Surrogate-model predictions

Compound	Functional	Remark	Work of separation per unit area [J/m^2]
Ti5Si3(10-10) (P63/mcm) on a LiZn(110) (Fd-3m) substrate	ML-r²SCAN+rVV10	-	2.7
Y2C(0001) (R-3m) on a CdSe(10-10) (P63mc) substrate	ML-r²SCAN+rVV10	this method failed a lab check: work of separation	1.79
CdSe(110) (F-43m) on a ScNbO4(110) (P2/c) substrate	ML-r²SCAN+rVV10	-	0.45
SrPd5(10-10) (P6/mmm) on a RuO2(100) (P42/mnm) substrate	ML-r²SCAN+rVV10	-	2.36